Machine-learning estimates, not calculations

SiC in F-43m, C-vacancy-assisted migration of C-site Na, 3C, charge state +1 by estimated DFT (r2SCAN) => migration barrier 4.97 eV
Cu2O in Pn-3m, Ni_{i} diffusion, cuprite, charge state +2 by ML-predicted DFT (r2SCAN) => migration barrier 0.73 eV
ZnSe in F-43m, Se-vacancy-assisted migration of Se-site F, zinc-blende, charge state +3 by estimated DFT (r2SCAN) => migration barrier 1.5 eV
YF3 in Pnma, F-vacancy-assisted migration of F-site S, orthorhombic, charge state +2 by ML-predicted hybrid DFT (HSE06) => migration barrier 1.02 eV
Al2O3 in R-3c, Co_{i} diffusion, corundum, charge state 0 by surrogate hybrid DFT (HSE06) => migration barrier 1.7 eV
MgO in Fm-3m, As migration by the interstitial mechanism, rock-salt, charge +1 by estimated DFT (r2SCAN) => migration barrier 1.16 eV
HfO2 in Pca2_1, O-vacancy-assisted migration of O-site N, polar orthorhombic, charge state -1 by estimated DFT (r2SCAN) => migration barrier 2.88 eV
YOF in R-3m, Ta_{i} diffusion, rhombohedral, charge state +3 by ML-predicted DFT (r2SCAN) => migration barrier 2.13 eV
GaSb in F-43m, C migration by the interstitial mechanism, zinc-blende, charge -2 by estimated hybrid DFT (HSE06) => migration barrier 0.96 eV
Si3N4 in P63/m, Zn migration by the interstitial mechanism, β-phase, charge +2 by ML-DFT (r2SCAN) => migration barrier 0.04 eV
ZrO2 in P4_2/nmc, O-vacancy-assisted migration of O-site S, tetragonal, charge state 0 by ML-predicted DFT (r2SCAN) => migration barrier 2.76 eV
C in Fd-3m, C-vacancy-assisted migration of C-site H, diamond-cubic, charge state -1 by surrogate DFT (r2SCAN) => migration barrier 4.07 eV